Calculated results with some random noise added

baddeleyite (ZrO2), Sr at a site normally held by Zr directly beside Cl occupying one O site; approximate HSE06 (remark: Cl_O–Sr_Zr(+1) has rearranged away from the named sites; the host may rearrange around Cl_O–Sr_Zr(+1); the host may rearrange around Sr_Zr(0)); binding energy (positive if they attract) (Cl_O(+1) + Sr_Zr(0) → Cl_O–Sr_Zr(+1)) 0.69 eV
4H-SiC (P63mc), nearest-neighbour configuration of a single S atom replacing C and O at a site normally held by C; approximate HSE06; +2/+1 level, VBM-referenced 2.66 eV